Estimates, from a fitted model

ML-estimated bulk modulus K [GPa]
LaAs<sub>4</sub>Sb<sub>12</sub> is 50
B<sub>2</sub>GaCo<sub>2</sub> is 199
Al<sub>0.8</sub>Fe<sub>2.528</sub>Co<sub>3.792</sub>W<sub>0.88</sub> is 213
Fe<sub>2</sub>MnDy<sub>2</sub>O<sub>7</sub> is 162
BrGa<sub>0.1</sub>Au<sub>4.9</sub> is 95
BaSi2Se5 (Fd-3m) is 26.6
Tl<sub>3</sub>Sb<sub>2</sub>Br<sub>9</sub> is 16.5
GaScO<sub>3</sub> is 197
ScCu2O5 is 153
Cs0.8051Rb0.0249Fe1.72Se2 is 21.1
Fe<sub>2</sub>Be<sub>3</sub>Si<sub>6</sub>O<sub>18</sub> is 142
dysprosium monoselenide is 84
CeCaO<sub>3</sub> is 120
RuFSb6 is 63
FeK<sub>2</sub>SbF<sub>10</sub> is 28.1
Rb<sub>2</sub>As<sub>3</sub> is 16.4
SrH<sub>4</sub>SeO<sub>6</sub> is 36.3
La0.4Ga0.6O2 is 140
EuFe2Sb2 is 36.6
BaSc<sub>2</sub>Te<sub>4</sub>O<sub>12</sub> is 45.6
V0.9Cr0.1 is 168